Learned estimates of DFT results for possibly hypothetical materials (not simulated directly).

When the KIn2PTe2 (0 0 1) surface in P-4m2 is calculated with ML-r2SCAN+rVV10, the surface formation energy is 0.36 J/m2.

When a substitutional oxygen impurity at the arsenic site (O_As) in MgCdGe2As4 in I-4 (in the growth regime where the defect forms most readily) is calculated with ML-r2SCAN+rVV10 with HSE06 band edges (remark: further charges may be stable), the formation energy (E_F = E_g/2) is 3.04 eV.

We ran ML-r2SCAN+rVV10 on the PtTe/monolayer GaSe contact and found that its rigid work of separation is 0.28 J/m2.

We ran ML-DFT-r2SCAN on Ta3NbMo5Pt2 in I4/mmm and found that its Drude plasma frequency is 3.83 eV.

When the (20-21) surface plane of TaGe2 (tantalum digermanide) in P6_222 is calculated with ML-DFT-r2SCAN, the WF is 4.39 eV.

When a neutral Te vacancy in YScTe6 in Pmmn (Te-rich) is calculated with ML-DFT-r2SCAN, the energy of formation is 0.28 eV.

When Al on Sn's site in Tb3CuSnS7 in P63 (in the growth that favours it most) is calculated with ML-r2SCAN with HSE06 band edges (remark: further charges may be stable), the formation energy (E_F = E_g/2) is 0.04 eV.

We ran ML-DFT-r2SCAN on a dilute Fe solute in Hf in P63/mmc and found that its enthalpy of solution from the pure element is 1.12 eV.

We ran ML-DFT-r2SCAN on the BaLa3Au4 (0 0 1) surface in Pm and found that its WF is 2.31 eV.

We ran ML-DFT-PBEsol on TmNi4Ge in Cmmm and found that its electrical resistivity at 300 K is 15.4 micro-ohm cm.

We ran ML-DFT-r2SCAN on DyGa3Al7 in R-3c and found that its bulk modulus is 80 GPa.

We ran ML-RPBE on the (111) surface of Fe6Ti4O15 in P-1 and found that its ΔE_OH* (RPBE) is -0.35 eV.